Surrogate-model predictions

With estimated r2SCAN+rVV10, we obtain for Ag(001) in contact with Ta-ended TaB$_{2}$(0001) (aluminium diboride structure) (remark: this method has passed no lab check, and failed one on pairs that react) a W$_{sep}$ of 3.21 J m-2.

Calculations on a film of CoSn(0001) (P6/mmm) on Sc$_{2}$O$_{2}$S(0001) (P6$_{3}$/mmc) with estimated r2SCAN+rVV10 (remark: this method failed a lab check: work of separation) yield a W$_{sep}$ of 0.94 J m-2.

Calculations on a film of ScB$_{12}$(110) (Fm$\bar{3}$m) on CoPt(100) (P4/mmm) with estimated r2SCAN+rVV10 yield a W$_{sep}$ of 4.87 J m-2.

Calculations on a film of Os(0001) (P6$_{3}$/mmc) on ZrH$_{2}$(101) (I4/mmm) with estimated r2SCAN+rVV10 yield a W$_{sep}$ of 3.61 J m-2.

Calculations on a film of Na$_{2}$PtO$_{2}$(011) (Immm) on MgPdF$_{6}$(01$\bar{1}$2) (R$\bar{3}$) with estimated r2SCAN+rVV10 yield a W$_{sep}$ of 1.6 J m-2.

With estimated r2SCAN+rVV10, we obtain for Pm-3m FeNi3(110) on Fm-3m PbSe(110) (remark: this method failed a lab check: work of separation) a W$_{sep}$ of 1.79 J m-2.

Calculations on a film of PaAs(100) (Fm$\bar{3}$m) on Ni$_{3}$S$_{2}$(10$\bar{1}$1) (R32) with estimated r2SCAN+rVV10 yield a W$_{sep}$ of 2.39 J m-2.

With estimated r2SCAN+rVV10, we obtain for Al(111) on In2O3(0001) (corundum structure) (remark: this method failed a lab check: a work of adhesion's change between two substrates) a W$_{sep}$ of 2.53 J m-2.

Calculations on a film of ZrTe(10$\bar{1}$0) (P$\bar{6}$m2) on Fe(100) (Im$\bar{3}$m) with estimated r2SCAN+rVV10 yield a W$_{sep}$ of 1.58 J m-2.

With estimated r2SCAN+rVV10, we obtain for a film of Y$_{4}$C$_{5}$(100) (Pbam) on ZrTe$_{5}$(010) (Cmcm) a W$_{sep}$ of 1.25 J m-2.

With estimated r2SCAN+rVV10, we obtain for a film of SrRuO$_{3}$(010) (Pnma) on CeO$_{2}$(110) (Fm$\bar{3}$m) (remark: this method failed a lab check: work of separation) a W$_{sep}$ of 1.73 J m-2.

With estimated r2SCAN+rVV10, we obtain for Os(0001) in contact with SrO(001) (rock salt structure) (remark: this method failed a lab check: a work of adhesion's change between two substrates) a W$_{sep}$ of 1.02 J m-2.

With estimated r2SCAN+rVV10, we obtain for a film of Cu$_{2}$GeTe$_{3}$(010) (Imm2) on BaSiO$_{3}$(001) (P2$_{1}$2$_{1}$2$_{1}$) (remark: this method failed a lab check: work of separation) a W$_{sep}$ of 0.33 J m-2.

Calculations on a film of PdCoO$_{2}$(01$\bar{1}$2) (R$\bar{3}$m) on Mo$_{2}$GaC(10$\bar{1}$2) (P6$_{3}$/mmc) with estimated r2SCAN+rVV10 yield a W$_{sep}$ of 2.29 J m-2.

Calculations on a film of PaAs(100) (Fm$\bar{3}$m) on SiC$_{2}$N$_{4}$(100) (Pn$\bar{3}$m) with estimated r2SCAN+rVV10 (remark: this method failed a lab check: work of separation) yield a W$_{sep}$ of 1.82 J m-2.

Calculations on F-43m NiMnSb(111) on P63mc InN(10-10) with estimated r2SCAN+rVV10 (remark: this method failed a lab check: work of separation) yield a W$_{sep}$ of 2.47 J m-2.

Calculations on CuPd(110) on TiSi-ended Ti5Si3(0001) (Mn5Si3 structure) with estimated r2SCAN+rVV10 (remark: this method has passed no lab check, and failed one on pairs that react) yield a W$_{sep}$ of 3.79 J m-2.

Calculations on P63/mmc Mg(10-11) on Imma BaAg2(011) with estimated r2SCAN+rVV10 yield a W$_{sep}$ of 1.23 J m-2.

Calculations on a film of Sc$_{3}$InN(110) (Pm$\bar{3}$m) on ScAuSn(100) (F$\bar{4}$3m) with estimated r2SCAN+rVV10 (remark: this method failed a lab check: work of separation) yield a W$_{sep}$ of 2.21 J m-2.

With estimated r2SCAN+rVV10, we obtain for a film of MgGeP$_{2}$(110) (I$\bar{4}$2d) on AgScO$_{2}$(01$\bar{1}$2) (R$\bar{3}$m) a W$_{sep}$ of 0.79 J m-2.

Calculations on a film of Ca$_{3}$SiO(110) (Pnma) on CdCl$_{2}$(0001) (R$\bar{3}$m) with estimated r2SCAN+rVV10 yield a W$_{sep}$ of 0.6 J m-2.

With estimated r2SCAN+rVV10, we obtain for C2/c SrGa4O7(100) on P-3m1 SrMg2N2(10-11) a W$_{sep}$ of 1.98 J m-2.

With estimated r2SCAN+rVV10, we obtain for a film of Pd$_{3}$S(001) (Cmcm) on CsHgF$_{3}$(110) (Pm$\bar{3}$m) (remark: this method failed a lab check: work of separation) a W$_{sep}$ of 1.1 J m-2.

Calculations on Fd-3m Pd13Te3(100) on P4/mmm TiAlN2(001) [rock salt (100)] with estimated r2SCAN+rVV10 yield a W$_{sep}$ of 2.63 J m-2.